| crystal | symmetry | theory | estimated band gap [eV] |
|---|---|---|---|
| Si3P2H6 | I213 | ML-r2SCAN | 4.49 |
| Mg2Pd4Au3 | Immm | ML-r2SCAN | 0.00 |
| BaMn2O(PO4)2 | Pnma | ML-r2SCAN+U | 0.95 |
| CuFeBa2 | Amm2 | ML-r2SCAN | 0.00 |